Learned estimates of DFT results for possibly hypothetical materials (not calculations):

Crystal	Symmetry	Method	Electron density of states mass [m_e]
rubidium cadmium gold selenide RbCdAuSe2	Pcca, #54	ML-r2SCAN+rVV10	0.39
sodium technetium oxide Na5TcO6	C2/m, #12	ML-DFT-r2SCAN	3.7
RbHgAs3S6	P31c, #159	ML-DFT-r2SCAN	1.02
Hg3Te2ICl	C2/m, #12	ML-r2SCAN+rVV10	0.40
ordered In0.6Ga0.4As	F-43m, #216	ML-r2SCAN+rVV10	0.048
CaSe3	P21212	ML-r2SCAN+rVV10	0.85
C17H15BF2P2O2	P-1, #2	ML-r2SCAN+rVV10	6.7
potassium tantalum molybdenum oxide KTaMoO6	Ima2, #46	ML-DFT-r2SCAN	7.6
Te14H19ClO2	P21	ML-r2SCAN+rVV10	2.09
C8H18S2Te	C2/c, #15	ML-r2SCAN+rVV10	3.4
HgGa4P4Te	R3m, #160	ML-DFT-r2SCAN	0.151
Rb2SrMgCr2F11	P-3m1, #164	ML-r2SCAN+U	10.3
Hf3Br2N3Cl	P-1, #2	ML-r2SCAN+rVV10	1.75
Sr2CdIn5Te5P3	P-1	ML-r2SCAN+rVV10	0.31
KIBr4	C2/c, #15	ML-r2SCAN+rVV10	5.6
Sr3SiN3H	Fmmm, #69	ML-DFT-r2SCAN	1.50